## bismuth in No. 166, Ba at infinite dilution
ML-r2SCAN+rVV10 results
enthalpy of solution from the pure element: -1.31 eV

## fcc lithium, Mn at infinite dilution
ML-r²SCAN results
enthalpy of solution from the pure element: 0.65 eV